Ca3SiO5 in P4/ncc, no. 130, Va_Ca
functional: ML-r²SCAN with HSE06 band edges
remark: further charges may be stable
trap level E_t − E_v (0/-): 1.09 eV

HgNb2Te4 in P3m1, no. 156
functional: ML-r²SCAN+rVV10
compression modulus: 36.3 GPa

Rb2YLaSe4 in P63/mmc, no. 194
functional: ML-r²SCAN+rVV10
effective mass of holes: 1.04 m₀

GeSbTeS glass (atomic ratio Ge:Sb:Te:S = 22:9:28:41)
functional: ML-r²SCAN with HSE06's shift
remark: a learned potential made the glass; this method failed a lab check
estimated Tauc gap: 1.14 eV

In2Te3 in Fddd, (001) surface
functional: ML-RPBE
DFT-RPBE OH adsorption energy: 0.79 eV

Ca2OF2 in P-3m1, no. 164, (10-12) face
functional: ML-r²SCAN
ionization potential (IP): 4.96 eV

GeSiS glass (atomic ratio Ge:Si:S = 31:34:35)
functional: ML-r²SCAN+rVV10
remark: a learned potential made the glass
formation energy per atom (E_form): -0.15 eV per atom

film of CuAu(101) on monazite-structured LaPO4(010)
functional: ML-r²SCAN+rVV10 with HSE06 band edges
n-type Schottky barrier: 3.97 eV

NaTaO3/AgSbO3 on LSAT(001)
functional: an ML model of a dielectric-dependent hybrid + SOC
remark: this method failed a lab check
conduction band offset of AgSbO3 with respect to NaTaO3: -2.44 eV

RuAsP in P21/c, no. 14
functional: ML-r²SCAN
electronic dielectric permittivity ε_el (r2SCAN meta-GGA): 19.0

ScNi on Si(110)
functional: ML-r²SCAN with HSE06 band edges
remark: this method failed a lab check
n-type Schottky barrier: 0.30 eV

K0.5Ag0.5Ta0.5Nb0.5O3/Ca0.5Ba0.5HfO3 heterojunction, coherently strained to (001)-oriented SrTiO3
functional: an ML model of a dielectric-dependent hybrid + SOC
remark: this method failed a lab check
conduction band offset of Ba0.5Ca0.5HfO3 with respect to K0.5Ag0.5Ta0.5Nb0.5O3: 2.36 eV